Surrogate-model predictions (not simulated directly).

When rhombohedral HgSn(ScO3)2 (R-3) is calculated with ML-r2SCANh, the low-frequency dielectric constant is 17.

We ran an ML model of a learned potential on amorphous SiTaLaAlOx (Si:Ta:La:Al = 40:30:26:4) and found that its volumetric mass density is 5.1 g cm⁻³.

When amorphous GaSnZnOx (Ga:Sn:Zn = 48:33:19) is calculated with ML-DFT (r2SCAN) (remark: a learned potential made the glass), the static relative permittivity is 13.

When a N self-interstitial (N_i) in monoclinic InSc3N4 (Cm) is calculated with ML-hybrid DFT (HSE06) (remark: further charges may be stable), the acceptor ionization energy (1−/0) is 1.6 eV.